Surrogate-model predictions

Formula	Theory	Work of separation per unit area [J/m²]
Fm-3m CoSi2(110) on P63/mmc Tc(10-10)	surrogate r²SCAN+rVV10	4.64